tetragonal PtNi2Cu2V5 (P4/mmm) was studied in ML-r²SCAN, where its ratio of absorption cross-section to particle volume for a small sphere suspended in water at wavelengths of 400 to 700 nm equals 11 μm²/μm³.
rhombohedral W2Pd3O9 (R-3c) was studied in ML-HSE06, where its predicted fundamental gap including spin–orbit effects equals 2.5 eV.
orthorhombic Ni2Rh3Ti (Cmmm) was studied in ML-r²SCAN, where its shear-wave speed cs equals 3.2 km/s.
tetragonal Ir2WPd (P4/mmm) was studied in ML-r²SCAN, where its imaginary part of the interband dielectric function at 0.75 eV equals 59.